Nb(110)/fluorite-type CeO2(111) by ML-r²SCAN+rVV10 with HSE06 band edges → electron barrier 0.67 eV
LaMg2 (P63/mmc, no. 194), neutral lanthanum vacancy (V_La), La-rich limit by ML-DFT (r2SCAN) → defect formation energy 1.91 eV
silicon disulfide (Ibam, no. 72), bromine dopant on a sulfur site (Br_S) by ML-DD-RSH-CAM (remark: further charges may be stable) → transition level above valence band (+1/0) 2.77 eV
Al6S7 (P21/m, no. 11) by ML-DFT (r2SCAN) → hole mass 0.54 m_e
Ba3B4O9 (P-1, no. 2), neutral boron vacancy (V_B), B-rich limit by ML-DFT (r2SCAN) → defect formation energy 8.60 eV
Zr3TiN (100) (Pm-3m, no. 221) by ML-DFT (r2SCAN) → surface energy 1.64 J/m2
BiRh2Te2 (10-11) (P63/mmc, no. 194) by ML-DFT (r2SCAN) → work function 4.61 eV
tetragonal Pt3Ge(101)/orthorhombic Li2PdO2(001) interface by ML-r²SCAN+rVV10 (remark: this method failed a lab check) → work of separation 1.09 J/m²